1. C9H18Cl4O5 in P21: ML-r2SCAN with spin–orbit coupling conduction-band spin splitting 0.1 meV
2. Ca$_4$Sb$_2$O$_9$ in P6$_3$/m: ML-r2SCAN with spin–orbit coupling conduction-band spin splitting 0.0 meV
3. Ga$_3$Zn$_3$Sb$_3$Te$_2$Se in R3m: ML-r2SCAN with spin–orbit coupling conduction-band spin splitting 0.9 meV
4. GaY$_2$P$_3$O$_{12}$ in C2: ML-r2SCAN with spin–orbit coupling conduction-band spin splitting 0.0 meV